Estimates for ideal, clean interfaces

Crystal, Functional, Remark, Work of separation W_sep [J m⁻²]
Ru(0001) (P6_3/mmc)/SrAl4O7(100) (C2/c), ML-estimated r2SCAN+rVV10, this method failed a lab check: work of separation, 0.97